Machine-learning estimates for known or invented materials:

We ran ML-r²SCAN on Ac3BiO4Cl4 (Amm2) and found that its r2SCAN band gap without spin-orbit coupling is 4.27 eV.